Formula; Space group; Functional; Valence spin splitting [meV]
Ba3Ra9Te3Se8S; P2/c; ML-r²SCAN + SOC; 0.00
rhombohedral Mo₂Be₄CN₄; R3m, no. 160; ML-r²SCAN + SOC; 0.05
triclinic BaLa₂TeO₈; P1̄, no. 2; ML-r²SCAN + SOC; 0.00
monoclinic ScBaRbSi₃O₉; P2₁/c, no. 14; ML-r²SCAN + SOC; 0.00
C14H10N2Pt; C2/c; ML-r²SCAN + SOC; 0.00
triclinic C₂₀H₁₈O; P1̄, no. 2; ML-r²SCAN + SOC; 0.00
triclinic C₂₁H₁₈Ge; P1̄, no. 2; ML-r²SCAN + SOC; 0.00
monoclinic Ga₅LiS₈; C2, no. 5; ML-r²SCAN + SOC; 0.07
monoclinic C₄₀H₂₆K₂O₈; C2/c, no. 15; ML-r²SCAN + SOC; 0.00
C10H6Cl4GaAsSe2; P-1; ML-r²SCAN + SOC; 0.00
tetragonal Hf₂Mg₂CaO₇; I4/mmm, no. 139; ML-r²SCAN + SOC; 0.00
hexagonal IrTe₂Br₆; P6̄2m, no. 189; ML-r²SCAN + SOC; 4.45
rhombohedral CeLi₈O₆; R3̄, no. 148; ML-r²SCAN + SOC; 0.00
orthorhombic Sr₃Se₂S; Immm, no. 71; ML-r²SCAN + SOC; 0.00
orthorhombic In₂BaTe₄; Cccm, no. 66; ML-r²SCAN + SOC; 0.00
CeHfCdTe4O14; P21; ML-r²SCAN + SOC; 5.46
triclinic Mo₆Th₂SrRb₂O₂₄; P1̄, no. 2; ML-r²SCAN + SOC; 0.00
monoclinic rubidium orthosilicate; P2₁/c, no. 14; ML-r²SCAN + SOC; 0.00
InGa3O6; Pna21; ML-r²SCAN + SOC; 0.09
monoclinic Cd₆H₈O₅; P2/c, no. 13; ML-r²SCAN + SOC; 0.00
NaCaLa2B4H21; Cmcm; ML-r²SCAN + SOC; 0.00
orthorhombic Ag₂CaSiS₄; I222, no. 23; ML-r²SCAN + SOC; 0.00
trigonal Ag₂KRb₃H₆; P3̄m1, no. 164; ML-r²SCAN + SOC; 0.00
orthorhombic K₂RuO₅H₂; P2₁2₁2₁, no. 19; ML-r²SCAN + SOC; 2.54